Properties predicted by machine learning (not first-principles results)

Formula & Symmetry & Case & Theory & Remark & Result \\
\hline
Ge₂Pd₅ (310) surface & C2/c, No. 15 & - & ML-RPBE & - & E_surf 0.92 J m-2 \\
AuO₈P₂U & Aea2, No. 41 & - & ML-r2SCAN+U & - & effective mass of holes 8.8 m_0 \\
Ge(111)–CaSi interface & - & - & ML-r2SCAN with HSE06 band edges & this method failed a lab check & barrier height Φ_Bn 0.57 eV \\
NaCl(100) on top of KNdTe₂(0001), fit 2 & - & - & ML-r2SCAN+rVV10 & this method failed a lab check & W_sep 0.16 J m-2 \\
LiNb3Cu4S7 & R-3m & - & ML-r²SCAN & - & predicted energy gap 0.00 eV \\
Ba₂SbSe₃ (011) surface & Immm, No. 71 & - & ML-r2SCAN+rVV10 & - & WF 3.67 eV \\
Hf₂₃.₆Si₇.₈Al₂.₄O₆₆.₃ glass & - & - & ML-r2SCAN+rVV10 & a learned potential made the glass & modulus of elasticity 126 GPa \\
cadmium carbonate (CdCO₃) & Cmcm, No. 63 & (010)-oriented surface & ML-r²SCAN & - & E_vac − E_VBM 6.88 eV \\